Sc2H2Sn (P-3m1); ML-r2SCAN meta-GGA; resistivity ρ at 300 K: 25.4 μΩ cm
SrIrO₃ (No. 167); ML-DFT (PBEsol); resistivity ρ at 300 K: 74 μΩ cm